These calculated values have been blurred a little, so none is exact

crystal	space group	case	theory	remark	result
α-quartz SiO2	-	nearest-neighbour pair of a vacant O site and P at a site normally held by Si	approximate HSE06	the host may rearrange around P_Si–v_O(+2)	binding energy of the pair in charge state +2 -0.01 eV
monoclinic HfO2	P21/c	empty O lattice site next to Y occupying one Hf site	approximate HSE06	-	pair binding energy for a Fermi level at the conduction band's bottom -0.7 eV
2H-AlN	-	Y-on-Al substitution directly beside one Li atom in place of a host Al atom	approximate HSE06	the host may rearrange around Li_Al–Y_Al(+1)	charge-conserving binding energy for Li_Al(+1) + Y_Al(0) → Li_Al–Y_Al(+1) 1.46 eV
hexagonal GaN	-	F_N-Fe_Ga complex	approximate HSE06	-	ε(+2/+1) referenced to the valence band edge 1.08 eV